Estimates for ideal, clean interfaces

## cubic LaCd(100) on a monoclinic Pt3Si(11-1) substrate
ML-estimated r2SCAN+rVV10 results
work of separation per unit area: 3.8 J m-2

## orthorhombic GaO2H(100) on a rhombohedral LiRhO2(10-14) substrate
ML-estimated r2SCAN+rVV10 results
work of separation per unit area: 1 J m-2

## pyrochlore Ca2Ta2O7(110) on a tetragonal PtS(101) substrate
ML-estimated r2SCAN+rVV10 results
work of separation per unit area: 0.5 J m-2

## hexagonal Ti2AlC(0001) on a hexagonal Pd2Si(0001) substrate
ML-estimated r2SCAN+rVV10 results
work of separation per unit area: 4.2 J m-2

## CrB-type TaB(001) on a fluorite-type NiSi2(111) substrate
ML-estimated r2SCAN+rVV10 results
work of separation per unit area: 3.3 J m-2

## Fm-3m Rh2P(111) on Cmcm BaZnOS(110)
ML-estimated r2SCAN+rVV10 results
remark: this method failed a lab check: work of separation
work of separation per unit area: 1.3 J m-2

## tetragonal Ba2Nb5O9(001) on a cubic Li2Se(110) substrate
ML-estimated r2SCAN+rVV10 results
remark: this method failed a lab check: work of separation
work of separation per unit area: 0.8 J m-2

## hexagonal Mg(0001) on an orthorhombic SrH2(011) substrate
ML-estimated r2SCAN+rVV10 results
remark: this method failed a lab check: work of separation
work of separation per unit area: 0.7 J m-2

## orthorhombic TiSi(110) on an α-CdP2(100) substrate
ML-estimated r2SCAN+rVV10 results
remark: this method failed a lab check: work of separation
work of separation per unit area: 1.1 J m-2

## cubic Nb3Pt(110) on a tetragonal Hf3Ge2(110) substrate
ML-estimated r2SCAN+rVV10 results
work of separation per unit area: 4.6 J m-2

## orthorhombic Ti6Ge5(010) on a hexagonal Dy(10-10) substrate
ML-estimated r2SCAN+rVV10 results
work of separation per unit area: 2.6 J m-2

## monoclinic Ga2O3(100) on a fluorite ThO2(110) substrate
ML-estimated r2SCAN+rVV10 results
work of separation per unit area: 1.2 J m-2

## P6222 NbGe2(0001) on Fm-3m K2Te(111)
ML-estimated r2SCAN+rVV10 results
remark: this method failed a lab check: work of separation
work of separation per unit area: 0.4 J m-2

## Pnma Ni3B(010) on Pm-3m KMgH3(110)
ML-estimated r2SCAN+rVV10 results
remark: this method failed a lab check: work of separation
work of separation per unit area: 2.1 J m-2

## monoclinic Pd7Se2(001) on a hexagonal Zn(0001) substrate
ML-estimated r2SCAN+rVV10 results
work of separation per unit area: 2.4 J m-2

## hexagonal Zr(10-10) on an olivine-type Ca2GeO4(100) substrate
ML-estimated r2SCAN+rVV10 results
remark: this method failed a lab check: work of separation
work of separation per unit area: 1.6 J m-2